trigonal Y₄Zn₁₁In₂Ru in P3m1 by ML-r²SCAN -> shear modulus 45.2 GPa
Ac₂O₃(0001)/SrGd₂O₄(100) interface by ML-r2SCAN+rVV10 with HSE06 band edges (remark: 4f levels left out) -> valence offset (film less substrate) -0.01 eV